Machine-learning estimates, not calculations

Q: What does estimated HSE06 give for Ti on Zr's site next to W on Hf's site in HfZrO4 (Pc) (an ordered alloy) (remark: shallow levels aren't counted)?
A: The transition level below conduction band (-2/-4) is 0.49 eV.

Task: estimate the ML-HSE06 result for the (Nb_Zn + Ti_Zn) complex in wurtzite ZnO.
Answer: binding energy (positive if they attract) (Nb_Zn(+3) + Ti_Zn(+2) → Nb_Zn–Ti_Zn(+5)) -2.17 eV

Task: estimate the surrogate HSE06 result for the (Sn_Ge + Zn_Ge) complex in diamond-cubic Ge.
Answer: binding energy (positive if they attract) (Fermi level at the valence band's top) 0.1 eV

Task: estimate the estimated r2SCAN result for Cd hopping between interstitial positions in hexagonal BN (P6₃/mmc) (neutral).
Answer: migration barrier 0.08 eV

Task: estimate the estimated HSE06 result for the (P_N + Nᵢ) complex in wurtzite AlN (P6₃mc).
Answer: binding energy (positive if they attract) (Fermi level at the conduction band's bottom) 0.42 eV

Q: What does ML-estimated HSE06 give for the (Se_O + W_Hf) complex in o-HfO₂ (Pca2₁) (remark: shallow levels aren't counted)?
A: The transition level below conduction band (+1/0) is 2.62 eV.

Task: estimate the surrogate HSE06 result for W migration by the vacancy mechanism in GeO2 (P42/mnm) (rutile, on Ge's site, paired with a vacancy of Ge, charge -2).
Answer: migration barrier 3.55 eV

Q: What does ML-HSE06 give for Sn on Si's site next to a vacancy of N in β-Si3N4 (P63/m)?
A: The binding energy (positive if they attract) (Sn_Si(0) + v_N(+1) → Sn_Si–v_N(+1)) is 1.68 eV.

Q: What does ML-estimated HSE06 give for the (Cu_Si + Te_Si) complex in c-Si?
A: The binding energy (positive if they attract) (Fermi level at mid-gap) is 2.02 eV.

Q: What does ML-predicted r2SCAN give for Sb hopping between interstitial positions in zincblende ZnTe (F4̄3m) (+1 charge state)?
A: The migration barrier is 0.54 eV.

Q: What does ML-r2SCAN give for Mo hopping between interstitial positions in θ-Al₂O₃ (C2/m) (+1 charge state)?
A: The migration barrier is 0.59 eV.

Q: What does estimated HSE06 give for the (Ga_Zr + Li_Zr) complex in monoclinic ZrO₂?
A: The binding energy (positive if they attract) (between neutral defects) is 1.24 eV.

Task: estimate the surrogate HSE06 result for the (In_Ga + Y_Ga) complex in hexagonal GaN.
Answer: binding energy (positive if they attract) (In_Ga(0) + Y_Ga(0) → In_Ga–Y_Ga(0)) -0.05 eV

Task: estimate the estimated HSE06 result for Ge on Zn's site next to interstitial O in zinc-blende ZnS (F-43m).
Answer: binding energy (positive if they attract) (Fermi level at the conduction band's bottom) 0.37 eV

Task: estimate the ML-predicted HSE06 result for the (As_Ga + C_P) complex in zincblende GaP (F4̄3m) (remark: shallow levels aren't counted).
Answer: transition level above valence band (+1/0) 1.27 eV

Task: estimate the ML-estimated HSE06 result for Sc on Ce's site next to interstitial Cl in ceria (CeO2) (Fm-3m) (remark: shallow levels aren't counted).
Answer: transition level above valence band (+1/0) 0.98 eV